Machine-learning estimates, not calculations

| Crystal | Case | Theory | Reaction energy gain for Lu_Ga(0) + Be_i(+2) → Lu_Ga–Be_i(+2) [eV] |
|---|---|---|---|
| wurtzite GaN | beryllium atom at an interstitial site beside lutetium in place of one gallium atom | ML-predicted HSE06 | 0.36 |